These calculated values have been blurred a little, so none is exact

According to approximate HSE06, the N_{O}–F_{O} complex in polar orthorhombic HfO2 in Pca2_1, orthorhombic (remark: the host may rearrange around F_O–N_O(+6); F_O–N_O(+6) may not be converged; F_O–N_O(+5) may not be converged) has a (+5/+6) CTL above the VBM of 0.74 eV.